ZrO2 with a Ga3Al overlayer by ML-DFT-r2SCAN (remark: a learned potential made the glass; this method failed a lab check) => effective metal work function 3.81 eV
HfO2 with a Ti3Sr overlayer by ML-DFT-r2SCAN (remark: a learned potential made the glass; this method failed a lab check) => effective metal work function 3.24 eV
Al2O3 with a crystalline Pd3TaN4 overlayer by ML-DFT-r2SCAN (remark: a learned potential made the glass; this method failed a lab check) => effective metal work function 4.45 eV
SiO2 with a W3Ca overlayer by ML-DFT-r2SCAN (remark: a learned potential made the glass; this method failed a lab check) => effective metal work function 3.07 eV
HfO2 with a crystalline Au3V overlayer by ML-DFT-r2SCAN (remark: a learned potential made the glass; this method failed a lab check) => effective metal work function 4.55 eV
HfO2 with a Pt3Nb overlayer by ML-DFT-r2SCAN (remark: a learned potential made the glass; this method failed a lab check) => effective metal work function 4.59 eV
Al2O3 with a largely disordered Zr3Tc overlayer by ML-DFT-r2SCAN (remark: a learned potential made the glass; this method failed a lab check) => effective metal work function 3.58 eV
ZrO2 with a crystalline NbTaN2 overlayer by ML-DFT-r2SCAN (remark: a learned potential made the glass; this method failed a lab check) => effective metal work function 3.89 eV
crystalline ScVN2 on amorphous HfO2 by ML-DFT-r2SCAN (remark: a learned potential made the glass; this method failed a lab check) => effective metal work function 3.83 eV
SiO2 with a Ru3Pt overlayer by ML-DFT-r2SCAN (remark: a learned potential made the glass; this method failed a lab check) => effective metal work function 4.64 eV
ZrO2 with an YNb overlayer by ML-DFT-r2SCAN (remark: a learned potential made the glass; this method failed a lab check) => effective metal work function 3.57 eV
HfO2 with a crystalline W3ZrC4 overlayer by ML-DFT-r2SCAN (remark: a learned potential made the glass; this method failed a lab check) => effective metal work function 4.05 eV